Machine-learning estimates, not calculations

compound; theory; remark; W_sep [J/m^2]
Pm-3n V3Si(100) on Imm2 SrSi6N8(100); surrogate r2SCAN+rVV10; this method failed a lab check: work of separation; 3.24